Surrogate-model predictions

[surrogate HSE06] rutile SnO2, Cu interstitial and Fe at a site normally held by Sn on neighbouring sites: binding energy (positive if they attract) (Fermi level at the valence band's top) = -0.51 eV
[ML-predicted HSE06] bixbyite Y2O3, As on Y's site next to F on O's site: association energy for As_Y(+2) + F_O(+1) → As_Y–F_O(+3) = 0.12 eV
[estimated HSE06] 4H-SiC, Be on Si's site next to Pd on C's site (remark: shallow levels aren't counted): ε(-1/-2) above the valence band maximum = 2.54 eV
[estimated r2SCAN] GeO2, Mn on interstitial sites in the 0 charge state, rutile: migration barrier = 0.37 eV